R-3m RbSmS2(10-11) on Fm-3m Li3Sb(110) was studied in ML-r²SCAN+rVV10 (remark: this method failed a lab check), where its W_sep equals 0.58 J/m^2.